Estimated by a model fitted to DFT

{"formula": "ferroelectric orthorhombic HfO2", "case": "Ta–Cr complex (Ta_Hf–Cr_i)", "xc": "estimated hybrid DFT (HSE06)", "binding energy (positive if they attract) (Ta_Hf(-3) + Cr_i(-1) → Ta_Hf–Cr_i(-4)) [eV]": 0.86}
{"formula": "indium gallium zinc oxide InGaZnO4", "sg": "P2/m", "case": "Lu–Ta complex (Lu_Ga–Ta_Zn), ordered arrangement of the alloy atoms", "xc": "ML-estimated hybrid DFT (HSE06)", "binding energy (positive if they attract) (Lu_Ga(0) + Ta_Zn(+1) → Lu_Ga–Ta_Zn(+1)) [eV]": 0.18}
{"formula": "zinc-blende BN", "case": "C–La complex (C_B–La_B)", "xc": "ML-hybrid DFT (HSE06)", "binding energy (positive if they attract) (C_B(+1) + La_B(0) → C_B–La_B(+1)) [eV]": 0.58}
{"formula": "α-quartz SiO2", "case": "F–Cu complex (F_O–Cu_i)", "xc": "estimated hybrid DFT (HSE06)", "binding energy (positive if they attract) (F_O(-1) + Cu_i(-1) → F_O–Cu_i(-2)) [eV]": 0.07}
{"formula": "rock-salt MgO", "case": "Na–Te complex (Na_Mg–Te_O)", "xc": "estimated hybrid DFT (HSE06)", "binding energy (positive if they attract) (Na_Mg(0) + Te_O(+4) → Na_Mg–Te_O(+4)) [eV]": 2.35}
{"formula": "CuAu-I ordered GaInAs2", "sg": "P-4m2", "case": "Be–Y complex (Be_Ga–Y_In), ordered arrangement of the alloy atoms", "xc": "ML-predicted hybrid DFT (HSE06)", "binding energy (positive if they attract) (between neutral defects) [eV]": 0.02}
{"formula": "wurtzite ZnO", "sg": "P63mc", "case": "Ga on Zn's site next to Se on O's site", "xc": "ML-hybrid DFT (HSE06)", "binding energy (positive if they attract) (between neutral defects) [eV]": -0.05}
{"formula": "hafnon (HfSiO4)", "case": "Mn–Nb complex (Mn_Hf–Nb_Hf)", "xc": "estimated hybrid DFT (HSE06)", "binding energy (positive if they attract) (between neutral defects) [eV]": 1.62}
{"formula": "cubic GaP", "case": "La–K complex (La_Ga–K_i)", "xc": "surrogate hybrid DFT (HSE06)", "binding energy (positive if they attract) (between neutral defects) [eV]": 0.16}
{"formula": "rhombohedral LaAlO3", "sg": "R-3c", "case": "Hf on Al's site next to Nb on Al's site", "xc": "surrogate hybrid DFT (HSE06)", "binding energy (positive if they attract) (Fermi level at the valence band's top) [eV]": -0.15}
{"formula": "diamond cubic Si", "case": "Se–Cu complex (Se_Si–Cu_i)", "xc": "ML-hybrid DFT (HSE06)", "binding energy (positive if they attract) (Se_Si(+1) + Cu_i(+1) → Se_Si–Cu_i(+2)) [eV]": -0.14}
{"formula": "C", "sg": "Fd-3m", "case": "Ge–Ni complex (Ge_C–Ni_i)", "xc": "ML-hybrid DFT (HSE06)", "binding energy (positive if they attract) (Ge_C(0) + Ni_i(+1) → Ge_C–Ni_i(+1)) [eV]": 0.11}